The following values are all machine-learning estimates of the named functional's results, rather than calculations or measurements. Some random noise has been added.

Entry for an interface holding Zr at a coverage of 0.50 ML between Cu(111) and MoB2(10-14) (rhombohedral MoB2 structure) (remark: not checked against measurements): surrogate r2SCAN work of separation = about 3.1 J/m2.
For the defect-pair binding energy (all species neutral, positive for attraction) for the 1NN complex of the Na_i defect with the Zn_i defect in bixbyite In2O3, the surrogate HSE06 value is 0.1 eV.
The surrogate HSE06 number for the defect-pair binding energy (all species neutral, positive for attraction) of the Pt_i defect adjacent to the Pd-on-Ge substitution in SiGe, ordered as zinc blende (the real alloy is random) is 1.6 eV.
The surrogate HSE06 value of the neutral complex binding energy for a defect pair in α-Al2O3 with the H_O substitutional defect next to the Ta_Al substitutional defect is about 2.0 eV.
For the TiN(001)/TiSi2(001) (C49 structure) stack with O at 0.55 monolayer coverage between the layers (remark: not checked against measurements), the relaxed work of adhesion expected from surrogate r2SCAN is 0.93 J/m2.
Property: relaxed separation work; system: Cu(111) bonded to Nb-ended aluminium diboride-type NbB2(0001) with 1/4 ML of Cr in between (remark: this method has passed no lab check, and failed one on pairs that react); surrogate r2SCAN+rVV10 value: about 3.9 J/m².
As for the nearest-neighbour configuration of Be on the Si sublattice and the Zr interstitial in α-quartz SiO2, the neutral complex binding energy with surrogate HSE06 comes out at 9.5 eV.
Surrogate HSE06 defect binding energy (pair and separate parts all uncharged, positive means bound) for substitutional Fe on the Ge site adjacent to a single Bi atom replacing Si in SiGe (F-43m): 1.7 eV.
Evaluating the pairing energy (isolated neutral defects minus neutral pair, positive if bound) for the nearest-neighbour pair of Te occupying one O site and Zr at a site normally held by In in In2O3 with surrogate HSE06 gives -0.8 eV.
For a system consisting of the N interstitial trapped by a complex of one vacancy and two Sn on adjoining lattice sites in silicon, the surrogate HSE06 neutral-interstitial binding energy is 3.3 eV.
Here the defect-pair binding energy for Bi occupying one W site next to substitutional Al on the W site in bulk 2H-WS2 (remark: all defects neutral) is given by surrogate HSE06 as 1.1 eV.
